ML estimates (not simulated directly).

Al2Zn2PN5 (C2/m, monoclinic)
functional: ML-r2SCAN meta-GGA
formation enthalpy: -0.88 eV atom⁻¹

O4Na2AsP (P-6m2, hexagonal)
functional: ML-r2SCAN+rVV10
predicted VBM–CBM gap: 3.77 eV

interface between ZrIr3 and Si(001), with interfacial Se
functional: ML-r2SCAN meta-GGA
γ_int: -0.15 J/m2

Zn2Sb2IrPd (P-31m, trigonal)
functional: ML-r2SCAN+rVV10
formation enthalpy: -0.25 eV atom⁻¹

MgAs4 (P4_12_12, tetragonal), tellurium incorporated on the arsenic sublattice (Te_{As}), in the growth that favours it most
functional: ML-r2SCAN with HSE06 band edges
remark: further charges may be stable
E_form (EF at midgap): 1.04 eV

BeRh2V (Fm-3m, cubic), (331) slab
functional: ML-r2SCAN meta-GGA
work function: 4.54 eV

CoSi3 (Im-3, cubic)
functional: ML-r2SCAN meta-GGA
predicted VBM–CBM gap: 0.00 eV

RaS (Pm-3m, cubic), (110) slab, from the bulk band edges
functional: ML-HSE06 hybrid DFT
VBM depth below vacuum: 4.43 eV